Estimates for ideal, clean interfaces

Task: estimate the estimated r²SCAN+rVV10 result for Pnma Ni3B(001) on I4/mcm Hf2Ge(101).
Answer: interfacial work of separation 4.45 J m-2

Q: What does estimated r²SCAN+rVV10 give for Pm-3m ScAl3(100) on P63/mmc WSe2(0001) (remark: this method failed a lab check: work of separation)?
A: The interfacial work of separation is 0.54 J m-2.

Q: What does estimated r²SCAN+rVV10 give for a tetragonal TiAl3 (001)/CsCl-type LiTl (110) stack?
A: The interfacial work of separation is 1.96 J m-2.

Q: What does estimated r²SCAN+rVV10 give for P6/mmm BaAg5(10-10) on P63mc CdBr2(0001) [4H polytype] (remark: this method failed a lab check: work of separation)?
A: The interfacial work of separation is 0.57 J m-2.

Task: estimate the estimated r²SCAN+rVV10 result for a cubic Si (100)/orthorhombic YCuS2 (101) stack.
Answer: interfacial work of separation 1.49 J m-2

Task: estimate the estimated r²SCAN+rVV10 result for Pd(001) on Sn-ended SrSnO3(010) (orthorhombic perovskite structure) (remark: this method failed a lab check: a work of adhesion's change between two substrates).
Answer: interfacial work of separation 1.87 J m-2

Task: estimate the estimated r²SCAN+rVV10 result for Im-3m V(110) on Fm-3m Cu(110).
Answer: interfacial work of separation 4.09 J m-2

Task: estimate the estimated r²SCAN+rVV10 result for a Zn (0001) coating on rock salt-structured SrO (001) (remark: this method failed a lab check: a work of adhesion's change between two substrates).
Answer: interfacial work of separation 0.79 J m-2

Q: What does estimated r²SCAN+rVV10 give for Fd-3m PrPt2(100) on Fm-3m Cu(100)?
A: The interfacial work of separation is 2.95 J m-2.

Task: estimate the estimated r²SCAN+rVV10 result for a cubic SrF2 (110)/rhombohedral CuAlO2 (01-12) stack.
Answer: interfacial work of separation 0.99 J m-2

Q: What does estimated r²SCAN+rVV10 give for a fcc Pd (111)/B2 HoRh (110) stack?
A: The interfacial work of separation is 3.81 J m-2.

Task: estimate the estimated r²SCAN+rVV10 result for I4/mcm Zr2Si(001) on Immm V3B4(001).
Answer: interfacial work of separation 5.33 J m-2

Task: estimate the estimated r²SCAN+rVV10 result for a monoclinic Co2Al9 (101)/orthorhombic MgB7 (001) stack (remark: this method failed a lab check: work of separation).
Answer: interfacial work of separation 3.09 J m-2

Task: estimate the estimated r²SCAN+rVV10 result for a CsCl-type LiTl (100)/tetragonal ZrO2 (100) stack (remark: this method failed a lab check: work of separation).
Answer: interfacial work of separation 1.69 J m-2

Task: estimate the estimated r²SCAN+rVV10 result for a fcc Pt (111)/tetragonal Ba2HfS4 (101) stack (remark: this method failed a lab check: work of separation).
Answer: interfacial work of separation 1.82 J m-2

Q: What does estimated r²SCAN+rVV10 give for R-3m Ge4As2Te7(0001) on R-3m AgScO2(0001)?
A: The interfacial work of separation is 1.06 J m-2.

Task: estimate the estimated r²SCAN+rVV10 result for a monoclinic TaSe3 (001)/tetragonal BaTiO3 (110) stack (remark: this method failed a lab check: work of separation).
Answer: interfacial work of separation 0.63 J m-2

Q: What does estimated r²SCAN+rVV10 give for a rock-salt HgPo (110)/trigonal Sb2Te (0001) stack?
A: The interfacial work of separation is 0.5 J m-2.

Task: estimate the estimated r²SCAN+rVV10 result for a fluorite-type PtIn2 (111)/α-Ti3SiC2 (0001) stack.
Answer: interfacial work of separation 2.99 J m-2

Task: estimate the estimated r²SCAN+rVV10 result for a cubic DyH2 (111)/hexagonal Mo2GaC (0001) stack.
Answer: interfacial work of separation 2.95 J m-2

Task: estimate the estimated r²SCAN+rVV10 result for a tetragonal LaOF (100)/cubic ZnSe (110) stack.
Answer: interfacial work of separation 1.18 J m-2

Q: What does estimated r²SCAN+rVV10 give for a hexagonal WC (10-10)/cubic InP (100) stack (remark: this method failed a lab check: work of separation)?
A: The interfacial work of separation is 2.51 J m-2.

Q: What does estimated r²SCAN+rVV10 give for a cubic V3Sb (100)/fcc Pb (100) stack?
A: The interfacial work of separation is 1.98 J m-2.

Task: estimate the estimated r²SCAN+rVV10 result for a cubic CoSi (100)/rhombohedral SnSb2Te4 (0001) stack (remark: this method failed a lab check: work of separation).
Answer: interfacial work of separation 0.89 J m-2

Task: estimate the estimated r²SCAN+rVV10 result for Cmcm CrB(111) on Pmc21 ScAlN2(110) [wurtzite (10-10)] (remark: this method failed a lab check: work of separation).
Answer: interfacial work of separation 2.33 J m-2

Q: What does estimated r²SCAN+rVV10 give for a monoclinic NbTe2 (20-1)/monoclinic Nb2O5 (100) stack (remark: this method failed a lab check: work of separation)?
A: The interfacial work of separation is 0.33 J m-2.

Q: What does estimated r²SCAN+rVV10 give for a tetragonal MnGa (001)/trigonal Ni2In3 (01-11) stack?
A: The interfacial work of separation is 2.63 J m-2.

Task: estimate the estimated r²SCAN+rVV10 result for Fm-3m Ag(110) on P4132 Ta3Al2C(110).
Answer: interfacial work of separation 2.99 J m-2

Q: What does estimated r²SCAN+rVV10 give for an orthorhombic Co2Si (001)/tetragonal HfH2 (101) stack?
A: The interfacial work of separation is 3.04 J m-2.

Task: estimate the estimated r²SCAN+rVV10 result for a C15 YPt2 (110)/cubic MgPd (110) stack.
Answer: interfacial work of separation 2.5 J m-2

Task: estimate the estimated r²SCAN+rVV10 result for P4/mbm YB4(110) on P4/nmm LaCuOSe(101) (remark: this method failed a lab check: work of separation).
Answer: interfacial work of separation 2.25 J m-2

Q: What does estimated r²SCAN+rVV10 give for a cubic Mg2Ge (111)/cubic GaAs (110) stack?
A: The interfacial work of separation is 0.67 J m-2.